SrTaF₇ [P1̄, #2]
functional: ML-r²SCAN + SOC
valence spin splitting coefficient α: 0.0000 eV Å